Estimates for ideal, clean interfaces

We ran ML-predicted r2SCAN+rVV10 on P63/mmc Zr(10-11) on P-3m1 SrMg2N2(0001) (remark: this method failed a lab check: work of separation) and found that its separation work is 1.99 J/m².
We ran ML-predicted r2SCAN+rVV10 on a film of P6/mmm BaAg5(11-21) on Pm-3m SmRh(110) and found that its separation work is 1.93 J/m².
When a film of I41md TaAs(001) on Pm-3m YPd3(100) is calculated with ML-predicted r2SCAN+rVV10, the separation work is 4.36 J/m².
When Fd-3m YRh2(110) on P63/mmc Ta4AlC3(0001) is calculated with ML-predicted r2SCAN+rVV10, the separation work is 4.57 J/m².
We ran ML-predicted r2SCAN+rVV10 on a film of Pnma CaSnO3(010) on Pnma PrScO3(100) and found that its separation work is 1.76 J/m².
When R-3c Ni3C(01-12) on P6/mmm ScB2(10-11) is calculated with ML-predicted r2SCAN+rVV10, the separation work is 4.06 J/m².
When a film of I-42m V3S(110) on Fm-3m BaS(100) is calculated with ML-predicted r2SCAN+rVV10 (remark: this method failed a lab check: work of separation), the separation work is 0.98 J/m².
When a film of P4/nmm TaMoN(001) on F-43m GaAs(110) is calculated with ML-predicted r2SCAN+rVV10 (remark: this method failed a lab check: work of separation), the separation work is 0.81 J/m².
When a film of P4/mmm CuAu(001) on Fm-3m ThGe(100) is calculated with ML-predicted r2SCAN+rVV10, the separation work is 2.66 J/m².
We ran ML-predicted r2SCAN+rVV10 on Fddd TiGe2(111) on Pnma HfSi(001) and found that its separation work is 2.35 J/m².
When a film of P63/mmc PtSb(10-10) on P6/mmm LaCu2(10-11) is calculated with ML-predicted r2SCAN+rVV10, the separation work is 2.27 J/m².
We ran ML-predicted r2SCAN+rVV10 on a film of Pm-3n Nb3Ge(100) on Fm-3m KI(100) (remark: this method failed a lab check: work of separation) and found that its separation work is 0.81 J/m².